Estimates, from a fitted model

compound | ML-estimated volume per atom V₀ [Å³]
Cs0.1K9Li2.9Nd3N7O21 15.64
F22HfSi3Sr3 13.14
RbAgAs2 (P4_2/mmc) 29.2
Cs2Zr3OF12 15.65
BaMg1.3Zn0.7N2 16.03
Lu0.7Sc1.3Re3Si4 15.35
AgS2PtF 17.92
CoH6N4O6 9.67
Sr6Pr2Ni 43.4
NaGd2TlSe4 27.6
SnAsSe 24.9
GdFeMoO6 13.31
HgTbCl4 26.5
K3Tl 52.2
Si9F8 16.68
SbN6Se8Cl5 (P2_1/c) 24.9
Ba2ScCl7 27.5
LiSc(MoO4)2 12.32
Pb0.1Sn0.9S0.81 25.1
BaGeAu 27.6
Os(NaTe)3 28.4
Pd5Al5B2 13.58
TmSeKO3 16.76
ZnLi2Mo2O8 13.39